Calculated results with some random noise added

The (C$_{O}$ + S$_{O}$) complex in monoclinic Ga$_{2}$O$_{3}$ was studied in approximate HSE (remark: at or just beyond a band edge in HSE06), where its (0/−2) level relative to the valence band maximum equals 4.24 eV. Within approximate HSE, C on N's site next to interstitial H in Si2N2O (Cmc21) (remark: C_N–H_i(-2) is lower with its parts further apart) is found to have a (0/−2) level relative to the valence band maximum of 5.37 eV.